Estimated by a model fitted to DFT

With surrogate HSE06, we obtain for Ge on Al's site next to Mo on Al's site in α-Al2O3 (R-3c) (remark: shallow levels aren't counted) a (1-/1+) transition level above the valence band of 5.43 eV. Calculations on interstitial carbon complexed with an arsenic dopant on a silicon site (C_i–As_Si) in low quartz (SiO2) with surrogate HSE06 (remark: shallow levels aren't counted) yield a (2+/3+) triple donor level above the valence band of 0.64 eV. Calculations on interstitial cobalt complexed with a silicon dopant on an aluminum site (Co_i–Si_Al) in AlN with estimated HSE06 (remark: shallow levels aren't counted) yield a (0/1+) donor level above the valence band of 4.38 eV. Calculations on interstitial iron complexed with a substitutional boron dopant (Fe_i–B_Ge) in Ge with ML-HSE06 yield an association energy ((B_Ge-Fe_i)^× from B_Ge′ + Fe_i^•, positive means attraction) of 0.47 eV. With ML-HSE06, we obtain for a phosphorus dopant on a hafnium site complexed with an indium dopant on a hafnium site (PHf–InHf) in baddeleyite-type HfO2 an association energy ((In_Hf-P_Hf)′′ from In_Hf′ + P_Hf′, positive means attraction) of 0.05 eV. Calculations on a silver dopant on a cadmium site complexed with a silver dopant on a cadmium site (AgCd–AgCd) in CdTe with estimated HSE06 yield an association energy (neutral defects, positive means attraction) of 0.17 eV. Calculations on a zirconium vacancy complexed with a selenium dopant on an oxygen site (VZr–SeO) in m-ZrO2 with surrogate HSE06 yield an association energy (E_F at the CBM, positive means attraction) of 1.62 eV. Calculations on a nitrogen dopant on an oxygen site complexed with an arsenic dopant on an indium site (NO–AsIn) in bixbyite In2O3 with ML-estimated HSE06 yield an association energy (neutral defects, positive means attraction) of 1.85 eV. With ML-predicted HSE06, we obtain for Cu on C's site next to Sr on C's site in 4H-SiC (P63mc) an association energy ((Cu_C-Sr_C)^•• from Cu_C^× + Sr_C^••, positive means attraction) of 1.97 eV. Calculations on a gallium self-interstitial complexed with a fluorine dopant on an oxygen site (Ga_i–F_O) in β-Ga2O3 with estimated HSE06 yield an association energy ((F_O-Ga_i)^•••• from F_O^• + Ga_i^•••, positive means attraction) of -1.16 eV. With ML-predicted HSE06, we obtain for a manganese dopant on a gallium site complexed with an arsenic dopant on a gallium site (MnGa–AsGa) in GaN (remark: shallow levels aren't counted) a (0/1+) donor level below the conduction band of 0.28 eV. Calculations on a germanium dopant on a boron site complexed with a germanium dopant on a boron site (GeB–GeB) in h-BN with surrogate HSE06 yield an association energy ((Ge_B-Ge_B)^× from Ge_B^× + Ge_B^×, positive means attraction) of 1.33 eV. Calculations on migration of the antimony interstitial in GaP (1+ charge state) with estimated r2SCAN yield a migration barrier of 0.92 eV. Calculations on Al migration by the interstitial mechanism in Si (Fd-3m) (diamond-cubic, charge +3) with surrogate r2SCAN yield a migration barrier of 0.93 eV. Calculations on a lanthanum dopant on a hafnium site complexed with an arsenic dopant on a hafnium site (LaHf–AsHf) in HfZrO4 (Pc) (chemically ordered alloy) with ML-HSE06 yield an association energy ((As_Hf-La_Hf)^× from As_Hf^• + La_Hf′, positive means attraction) of 0.57 eV. Calculations on B on Ti's site next to a vacancy of Ti in tetragonal SrTiO3 (I4/mcm) with estimated HSE06 (remark: shallow levels aren't counted) yield a (1-/0) acceptor level below the conduction band of 2.58 eV.